Machine-learning estimates, not calculations

ML-estimated r2SCAN+rVV10 run on cubic GeTe (111)/Rb2HgO2 (101) finished: work of separation = 0.78 J/m²
ML-estimated r2SCAN+rVV10 run on ErAs (100)/BaZrO3 (100) (remark: this method failed a lab check: work of separation) finished: work of separation = 1.58 J/m²
ML-estimated r2SCAN+rVV10 run on V2AlC (0001)/Nb5Si3 (110) finished: work of separation = 4.92 J/m²
ML-estimated r2SCAN+rVV10 run on Lu2Ti2O7 (110)/rhombohedral BaTiO3 (11-20) finished: work of separation = 1.22 J/m²
ML-estimated r2SCAN+rVV10 run on Zr3Te (110)/Si (110) (remark: this method failed a lab check: work of separation) finished: work of separation = 4.24 J/m²
ML-estimated r2SCAN+rVV10 run on P63mc PbI2(0001) [4H polytype] on Pnma Sb2S3(100) finished: work of separation = 0.18 J/m²
ML-estimated r2SCAN+rVV10 run on SrF2 (111)/NdAlO3 (10-11) finished: work of separation = 0.85 J/m²
ML-estimated r2SCAN+rVV10 run on Pm-3m CsPbF3(110) on P-4m2 HgCdTe2(100) [zincblende (110)] finished: work of separation = 0.55 J/m²